# Neural-network predictions for materials that may not exist

Q: What does ML-r²SCAN give for Na$_{4}$Pt$_{3}$P in R32?
A: The compression modulus is 60 GPa.

Q: What does ML-r²SCAN give for HfTiSi$_{2}$In in Amm2?
A: The ħω_p is 3.16 eV.